A fitted model's guesses for materials that may not exist (not first-principles results).

PtGeS3 [C2/m]
functional: ML-r2SCAN and r2SCAN+rVV10
static dielectric constant: 8.4

Cu3Hg2B3Te8 [Pc], interstitial Fe
functional: an ML model of the study of a defect (r2SCAN+rVV10, against HSE06's band edges)
remark: further charges may be stable
defect formation energy for a midgap Fermi level, minimized over the allowed atomic chemical potentials: 2.44 eV

tetragonal Pb$_{4}$ZrTi$_{3}$O$_{12}$ (PZT 25/75) [I4mm, tetragonal], neutral vacant zirconium site, Zr-rich conditions
functional: ML-r2SCAN
formation energy E$_{f}$: 13.38 eV

rhombohedral Nb$_{7}$Ir$_{2}$O$_{18}$F$_{11}$ [R3, rhombohedral]
functional: ML-HSE06
predicted VBM–CBM gap: 1.85 eV

cubic RbPbF$_{3}$ (rubidium lead trifluoride) [Pm$\bar{3}$m, cubic]
functional: ML-r2SCAN
electron effective mass: 0.53 m_e

orthorhombic Ir$_{4}$CuNi$_{3}$ [Pmmm, orthorhombic], (110) surface plane
functional: ML-RPBE
RPBE E$_{ad}$(CO): -1.84 eV

VPt$_{3}$/AlGaN$_{2}$(000$\bar{1}$) contact
functional: ML-r2SCAN with HSE06 band edges
remark: this method failed a lab check
Φ$_{Bn}$: 2.30 eV

tetragonal La$_{2}$Y$_{9}$TlSe$_{4}$S$_{8}$ [P$\bar{4}$m2, tetragonal]
functional: ML-r2SCAN
plasma frequency: 3.70 eV

monoclinic Li$_{2}$BeGeSe$_{4}$ [Cm, monoclinic], nitrogen-for-selenium substitution
functional: ML-r2SCAN+rVV10 with HSE06 band edges
remark: further charges may be stable
(0/−) acceptor level above the valence band: 0.54 eV

a-B$_{2}$O$_{3}$/monolayer MoS$_{2}$ heterojunction
functional: ML-r2SCAN with hybrid band edges
remark: a learned potential made the glass; this method failed a lab check
ΔE$_{c}$ (B$_{2}$O$_{3}$ relative to MoS$_{2}$): 3.76 eV

monoclinic Cd$_{2}$O$_{2}$(TeO$_{3}$) [P2$_{1}$/c, monoclinic], (100) surface plane
functional: ML-r2SCAN+U
VBM depth below vacuum: 6.75 eV

Sc$_{2}$Pt/ZnTe(110) contact
functional: ML-r2SCAN
γ$_{int}$: -0.14 J/m2

rhombohedral CaRuO$_{4}$ [R$\bar{3}$m, rhombohedral]
functional: ML-r2SCAN
predicted VBM–CBM gap: 0.55 eV

cubic Ni$_{3}$In [Fm$\bar{3}$m, cubic]
functional: ML-PBEsol
room-temperature resistivity: 7.3 uOhm cm

amorphous Ti$_{0.58}$Sn$_{0.34}$Zr$_{0.08}$O$_{x}$
functional: ML-r2SCAN with HSE06's shift
remark: a learned potential made the glass; this method failed a lab check
predicted Tauc gap: 3.91 eV

orthorhombic Ac$_{4}$Cu$_{4}$Ge$_{5}$Sb$_{5}$Pt$_{6}$ [Pmmn, orthorhombic]
functional: ML-r2SCAN
incompressibility: 108 GPa